Surrogate-model predictions

At the ML-predicted r2SCAN+rVV10 level, Al(100) on TiB(101) shows a work of separation of 3.5 J/m².
At the ML-predicted r2SCAN+rVV10 level, YIr2(111) on NbTe4(111) shows a work of separation of 2.7 J/m².
At the ML-predicted r2SCAN+rVV10 level, Sr2Ru3O10(100) on Nb2GaC(0001) shows a work of separation of 5.2 J/m².
At the ML-predicted r2SCAN+rVV10 level, Pm-3m NbIr3(111) on P4/mmm TiAl(110) shows a work of separation of 4.7 J/m².
At the ML-predicted r2SCAN+rVV10 level, NdPt2(110) on LaCuO3(11-20) shows a work of separation of 4.3 J/m².
At the ML-predicted r2SCAN+rVV10 level, Ni3N(11-21) on CaMg2N2(0001) (remark: this method failed a lab check: work of separation) shows a work of separation of 1.6 J/m².
At the ML-predicted r2SCAN+rVV10 level, Pm-3m LaB6(111) on P63/mmc Zr(10-11) shows a work of separation of 3.2 J/m².
According to ML-predicted r2SCAN+rVV10, Co2FeAl(111) on InP(111)B (remark: this method failed a lab check: work of separation) has a work of separation of 3.5 J/m².
At the ML-predicted r2SCAN+rVV10 level, Fm-3m Rh(111) on Pmmn RuB2(100) shows a work of separation of 4.7 J/m².
At the ML-predicted r2SCAN+rVV10 level, Pd(111) on HfO2(100) (polar orthorhombic hafnia structure) (remark: this method failed a lab check: a work of adhesion's change between two substrates) shows a work of separation of 1.3 J/m².
According to ML-predicted r2SCAN+rVV10, Ag(100) on Cs(111) has a work of separation of 0.7 J/m².
According to ML-predicted r2SCAN+rVV10, a CuAu(101)/Al-terminated AlB2(0001) (aluminium diboride structure) stack (remark: this method has passed no lab check, and failed one on pairs that react) has a work of separation of 2.9 J/m².